Estimates from a network trained on simulations for known or invented materials:

We ran ML-PBEsol on PdAuZnAl (P4mm) and found that its modulus of rigidity is 37.6 GPa.
When Bi7Nb3O18 (P1) is calculated with ML-r²SCAN+rVV10, the modulus of rigidity is 50 GPa.
We ran ML-r²SCAN on Er9Zn8Co11Si8B4 (C2/m) and found that its modulus of rigidity is 75 GPa.
When KRuBr6 (F-43m) is calculated with ML-r²SCAN+rVV10, the modulus of rigidity is 5.7 GPa.
We ran ML-r²SCAN+rVV10 on As2Se2S (P-1) and found that its modulus of rigidity is 9.9 GPa.
When CaGe4C4O (P3m1) is calculated with ML-PBEsol, the modulus of rigidity is 115 GPa.
When Sr4ZnPdSi2 (I4/mcm) is calculated with ML-r²SCAN, the modulus of rigidity is 22.9 GPa.
We ran ML-r²SCAN on Zn3In2As2Te2S (C2/m) and found that its modulus of rigidity is 26.6 GPa.